Surrogate-model predictions

formula	space group	case	theory	result
HfO2	Pca21	Cu-on-Hf substitution immediately neighbouring Zr occupying one Hf site	ML-predicted HSE06	binding energy of the complex formed via Cu_Hf(-1) + Zr_Hf(0) → Cu_Hf–Zr_Hf(-1) 0.15 eV
4H-SiC	-	Cu_Si-V_Si pair carrying total charge +1	estimated r2SCAN	migration enthalpy 4.12 eV